README: all listed values are machine-learned estimates of what the stated method would give and should not be cited as calculations or measurements. Some random noise has been added.

ML-HSE06 hybrid DFT binding energy (positive if they attract) (between neutral defects) for Re on Ge's site next to interstitial Ru in zinc-blende SiGe (F-43m, an ordered alloy): 1.9 eV.
Question: For the La/Si (110) interface with the F_i defect (remark: an idealized interface), what is the interface segregation energy (lowest-energy interface site minus semiconductor bulk site) in ML-r2SCAN meta-GGA? Answer: about -3.3 eV.
The ML-HSE06 hybrid DFT binding energy (energy released on pairing) for neutral pair from neutral constituents for Al on Si's site next to interstitial Sc in zinc-blende SiGe (F-43m, an ordered alloy) is 1.61 eV.
Within ML-r2SCAN meta-GGA, the segregation energy (negative when the best interface site is more stable than a site inside the semiconductor) for an interface between ZrSi and Si (110) containing one Na atom in an interstitial position (remark: an idealized interface) comes to 0.0 eV.
The ML-r2SCAN+rVV10 value of the relaxed interfacial work of separation for Cu (111) on rutile-structured IrO2 (101) with O impurities at 6.1e14 cm⁻² where the two meet (remark: this method has passed no lab check, and failed one on pairs that react) is about 2.4 J m⁻².
With exchange and correlation described by ML-HSE06 hybrid DFT, the pair stabilization energy (energy saved by combining two neutral defects into a neutral complex) for a complex of substitutional Zr on the Mo site and the Ru adatom at nearest-neighbour separation in 1L MoS2 is 1.88 eV.
Modelling Ni (111) on Ta-ended TaN (0001) (tungsten carbide type) with Al at a coverage of 0.15 ML trapped beneath the film (remark: not checked against measurements) with ML-r2SCAN meta-GGA, one finds that the relaxed work of adhesion is 5.6 J m⁻².
Turning to an interstitial Hf atom bound to the vacancy-dopant cluster As4V in diamond-cubic germanium (Fd-3m), the ML-HSE06 hybrid DFT trapping energy (energy released when the neutral cluster binds one more neutral interstitial) amounts to about 1.8 eV.
The short answer is that the ML-r2SCAN+rVV10 separation energy per unit area (after relaxation, impurity kept on the side that minimizes the energy) for Re (0001) on zircon-structured YVO4 (100) with 4.5 atoms of B per square nanometre between them (remark: this method failed a lab check: a work of adhesion's change between two substrates) is 1.1 J m⁻².
With exchange and correlation described by ML-HSE06 hybrid DFT, the neutral-interstitial binding energy for diamond cubic Si (Fd-3m) containing Li at an interstitial site attached to a vacancy decorated with one N on adjacent substitutional sites is 2.21 eV.
According to ML-HSE06 hybrid DFT, the overall cluster binding energy (all species neutral, positive when more stable than the fully separated parts) for a cluster of one Be and one S substituted next to a vacancy in diamond cubic Si (Fd-3m) equals about 4.78 eV.
